# Predictions of a model fitted to DFT for materials that may not exist (not simulated directly)

## tetragonal As1 La1 O1 Zn1 [P4/nmm], lanthanum vacancy, in the growth that favours it most
ML-r2SCAN with HSE06 band edges results
remark: further charges may be stable
defect formation energy E^f for a mid-gap Fermi level: 2.62 eV

## orthorhombic Bi3 S6 Sb1 [Cmc21], nickel substitutional on sulfur
an ML model of the study of a defect (r2SCAN+rVV10, against HSE06's band edges) results
remark: further charges may be stable
defect formation enthalpy at mid-gap EF under the growth conditions most favourable to the defect: 1.25 eV

## N [Fd-3m], interstitial Cu, in the growth that favours it most
ML-r2SCAN with HSE06 band edges results
remark: further charges may be stable
defect formation energy E^f for a mid-gap Fermi level: 4.26 eV

## orthorhombic As1 Br1 Hg1 Se1 [Pmma], interstitial hydrogen atom
an ML model of the study of a defect (r2SCAN, against HSE06's band edges) results
remark: further charges may be stable
defect formation enthalpy at mid-gap EF under the growth conditions most favourable to the defect: 1.31 eV

## monoclinic Al3 La1 Te6 [P2], vanadium substitutional on aluminum, in the growth that favours it most
ML-r2SCAN+rVV10 with HSE06 band edges results
remark: further charges may be stable
defect formation energy E^f for a mid-gap Fermi level: 0.74 eV

## orthorhombic barium tetragermanate [Pmmn], interstitial hydrogen atom
an ML model of the study of a defect (r2SCAN, against HSE06's band edges, with one trapped carrier's self-interaction removed) results
remark: further charges may be stable
defect formation enthalpy at mid-gap EF under the growth conditions most favourable to the defect: 0.07 eV

## rhombohedral Al1 As1 F6 [R-3], fluorine vacancy, in the growth that favours it most
ML-r2SCAN with HSE06 band edges results
remark: further charges may be stable
defect formation energy E^f for a mid-gap Fermi level: 1.80 eV

## orthorhombic RbOH·H2O [Cmc21], zinc substitutional on rubidium, in the growth that favours it most
ML-r2SCAN with HSE06 band edges results
remark: further charges may be stable
defect formation energy E^f for a mid-gap Fermi level: 1.71 eV

## tetragonal AGS [I-42d], gallium self-interstitial, in the growth that favours it most
ML-r2SCAN+rVV10 with HSE06 band edges results
remark: further charges may be stable
defect formation energy E^f for a mid-gap Fermi level: 2.50 eV

## Si3GeSe4 [Pm], F on Se's site, in the growth that favours it most
ML-r2SCAN+rVV10 with HSE06 band edges results
remark: further charges may be stable
defect formation energy E^f for a mid-gap Fermi level: 1.50 eV

## orthorhombic ordered Ga0.2Al0.8Sb [Imm2], aluminum self-interstitial, in the growth that favours it most
ML-r2SCAN with HSE06 band edges results
remark: further charges may be stable
defect formation energy E^f for a mid-gap Fermi level: 2.50 eV

## trigonal iron trifluoride [P-3c1], strontium substitutional on iron, in the growth that favours it most
ML-r2SCAN with HSE06 band edges results
remark: further charges may be stable
defect formation energy E^f for a mid-gap Fermi level: 3.03 eV

## tetragonal Al2 Bi1 Sb1 [I-42d], oxygen substitutional on bismuth, in the growth that favours it most
ML-r2SCAN+rVV10 with HSE06 band edges results
remark: further charges may be stable
defect formation energy E^f for a mid-gap Fermi level: 3.17 eV

## hexagonal barium monoxide [P63/mmc], potassium substitutional on barium
an ML model of the study of a defect (r2SCAN, against HSE06's band edges, with one trapped carrier's self-interaction removed) results
remark: further charges may be stable
defect formation enthalpy at mid-gap EF under the growth conditions most favourable to the defect: -0.79 eV

## orthorhombic Al1 B1 O4 Zn1 [Pnma], interstitial fluorine atom
an ML model of the study of a defect (r2SCAN, against HSE06's band edges) results
remark: further charges may be stable
defect formation enthalpy at mid-gap EF under the growth conditions most favourable to the defect: 3.55 eV

## monoclinic Ga2 In1 Te3 [C2/m], interstitial hydrogen atom, in the growth that favours it most
ML-r2SCAN+rVV10 with HSE06 band edges results
remark: further charges may be stable
defect formation energy E^f for a mid-gap Fermi level: 1.57 eV